These calculated values have been blurred a little, so none is exact

Q: What does approximate HSE06 give for an extra, interstitial fluorine atom beside barium substituting for hafnium in monoclinic HfO2 (remark: Ba_Hf–F_i can rearrange into a lower defect)?
A: The transition level above valence band (0/-1) is 0.81 eV.

Q: What does approximate HSE06 give for a complex of a single Ti atom replacing Si and an empty Si lattice site at nearest-neighbour separation in 4H-SiC (space group P63mc) (remark: Ti_Si–v_Si can rearrange into a lower defect)?
A: The -2/-3 ionization level above the VBM is 2.41 eV.

Task: estimate the approximate HSE06 result for H at an interstitial site adjacent to Au substituting for Si in silicon.
Answer: binding energy when E_F lies at mid-gap 1.05 eV

Q: What does approximate HSE06 give for a single Sc atom replacing Al in the first coordination shell of the C-on-N substitution in wurtzite AlN?
A: The transition level above valence band (0/-1) is 2.06 eV.

Q: What does approximate HSE06 give for F on O's site next to La on Hf's site in hafnon (HfSiO4) (remark: the host may rearrange around F_O–La_Hf(-2); the host may rearrange around F_O(-1))?
A: The reaction energy gain for F_O(-1) + La_Hf(-1) → F_O–La_Hf(-2) is -0.33 eV.

Q: What does approximate HSE06 give for a C_O substitution in α-Al2O3?
A: The +2/0 level relative to the VBM is 2.14 eV.

Task: estimate the approximate HSE06 result for a complex of a vacancy on the O sublattice and the Zr vacancy at nearest-neighbour separation in monoclinic ZrO2 (space group P21/c) (remark: the host may rearrange around v_O–v_Zr(+1); the host may rearrange around v_O–v_Zr(0)).
Answer: transition level above valence band (+1/0) 1.47 eV

Q: What does approximate HSE06 give for one Ti atom in place of a host Hf atom paired with Al substituting for Hf at nearest-neighbour distance in HfZrO4 (space group Pc) (an ordered alloy) (remark: Al_Hf–Ti_Hf can rearrange into a lower defect)?
A: The binding energy (positive if they attract) (Al_Hf(-1) + Ti_Hf(-1) → Al_Hf–Ti_Hf(-2)) is -0.17 eV.

Q: What does approximate HSE06 give for B occupying one Si site directly beside Ga occupying one Si site in α-quartz SiO2 (space group P3221)?
A: The complex binding energy, B_Si(0) + Ga_Si(-1) → B_Si–Ga_Si(-1) is 0.78 eV.

Task: estimate the approximate HSE06 result for calcium replacing an yttrium atom paired with a missing yttrium atom in bixbyite Y2O3 (remark: the host may rearrange around Ca_Y–v_Y(0)).
Answer: binding energy, neutral complex from neutral partners 0.78 eV

Q: What does approximate HSE06 give for C on As's site next to Te on As's site in In0.5Ga0.5As, with In and Ga in alternate (001) planes (the real alloy is mostly random)?
A: The charge-conserving binding energy for C_As(-1) + Te_As(+1) → C_As–Te_As(0) is 0.06 eV.

Q: What does approximate HSE06 give for Se on As's site next to a vacancy of Ga in zinc-blende GaAs (space group F-43m) (remark: v_Ga can rearrange into a lower defect)?
A: The complex binding energy with E_F at mid-gap is 1.22 eV.